Machine-learning estimates, not calculations

At the surrogate r²SCAN+rVV10 level, the NbC(001)–NiAl(110) interface (remark: this method has passed no lab check, and failed one on pairs that react) shows a work of separation (WoS) of 2.19 J/m^2.